# A fitted model's guesses (not calculations)

## Ca₂FeSi₂O₇ in No. 113
ML-r²SCAN+U results
bulk modulus B: 99 GPa

## KScSe₂ in No. 194
ML-r²SCAN results
bulk modulus B: 44.2 GPa

## Zr5In in Cmmm
ML-r²SCAN results
bulk modulus B: 94 GPa

## SrMnAlAu in No. 62
ML-r²SCAN results
bulk modulus B: 55 GPa

## Ti₅Cd₃Ge₅Sb₇ in No. 65
ML-GGA-PBEsol results
bulk modulus B: 90 GPa

## Tm₅Y₄In₁₀ in No. 127
ML-r²SCAN results
bulk modulus B: 64 GPa

## Sc₃B₃N in No. 63
ML-r²SCAN results
bulk modulus B: 172 GPa

## GaRuS2 in P-4m2
ML-r²SCAN+rVV10 results
bulk modulus B: 81 GPa

## Sc₅Si₁₂Ge₃Ir₃ in No. 12
ML-r²SCAN results
bulk modulus B: 129 GPa

## La₆As₂Ga₃P in No. 12
ML-r²SCAN results
bulk modulus B: 58 GPa

## SrCaCoF₇ in No. 62
ML-r²SCAN+U results
bulk modulus B: 66 GPa

## CuBiSb₂ in No. 147
ML-r²SCAN+rVV10 results
bulk modulus B: 46.7 GPa

## BaSrRhF9 in C2/m
ML-r²SCAN results
bulk modulus B: 44.4 GPa

## Mn₂NbCrC₄ in No. 166
ML-r²SCAN results
bulk modulus B: 241 GPa

## Y₂SnTl in No. 129
ML-r²SCAN results
bulk modulus B: 61 GPa

## CdCrP₂O₇ in No. 9
ML-r²SCAN+U results
bulk modulus B: 104 GPa

## Pt₅Cr₃O₂₀ in No. 1
ML-r²SCAN+U results
bulk modulus B: 57 GPa

## LiThIn₂Au in No. 40
ML-r²SCAN results
bulk modulus B: 74 GPa

## La2BTe in Cmmm
ML-r²SCAN+rVV10 results
bulk modulus B: 57 GPa

## BaInBO4 in P21/m
ML-r²SCAN results
bulk modulus B: 97 GPa

## ZrCu₂Al₅ in No. 139
ML-r²SCAN results
bulk modulus B: 119 GPa

## In₃Se₄ in No. 166
ML-r²SCAN+rVV10 results
bulk modulus B: 38.2 GPa

## Ti₃VAs₄ in No. 65
ML-r²SCAN results
bulk modulus B: 116 GPa

## B₈As₇NS₃₂ in No. 81
ML-r²SCAN+rVV10 results
bulk modulus B: 31.3 GPa